crystal & space group & case & method & remark & result \\
\hline
Sb(0001)/GeSe monolayer junction & - & - & ML-r2SCAN+rVV10 & - & work of separation without relaxation 0.36 J m-2 \\
KTaW$_2$Te$_3$ & P2$_1$/m & (102) facet & ML-r2SCAN & - & electron work function 3.76 eV \\
orthorhombic Ag$_3$PS$_4$(010)/rhombohedral Al$_2$O$_3$(0001) heterojunction & - & - & ML-r2SCAN+rVV10 with HSE06 band edges & - & VBO (film relative to the substrate) 1.48 eV \\
Cs$_2$GeP$_2$ & Ibam & (211) facet & ML-r2SCAN & - & ionization energy 2.31 eV \\
CaPd2Rh2 & I4/mmm & - & ML-r2SCAN & - & ρ(300 K) 25.9 μΩ-cm \\
Sc$_4$NiB$_{14}$ & P4/mnc & - & ML-r2SCAN & - & bulk modulus B$_0$ 201 GPa \\
Cu3MnAl2 & P4/mmm & - & ML-r2SCAN & - & plasma energy 5.75 eV \\
iron-tungsten-boron metallic glass (74 at.% Fe, 9 at.% W and 17 at.% B) & - & - & ML-r2SCAN & a learned potential made the glass & dens. 8.93 g/cm³ \\
Ag$_4$P$_2$S$_7$ & C2/c & pair of Ag_P and P_Ag antisite defects, charge: 0 & ML-r2SCAN & - & swap energy ΔE$_{swap}$ for two nearby atoms 2.78 eV \\
MgAl$_2$Se$_4$ & Pm & (100) facet & ML-r2SCAN & - & γ$_{surf}$ 0.29 J m-2 \\
ordered Ba$_{0.25}$Ca$_{1.75}$SiRh$_3$ & Pm & - & ML-r2SCAN & - & G-modulus 40.2 GPa \\
MoCo$_5$ & Cmmm & (131) facet & ML-r2SCAN & - & O adsorption energy (r2SCAN) -1.09 eV \\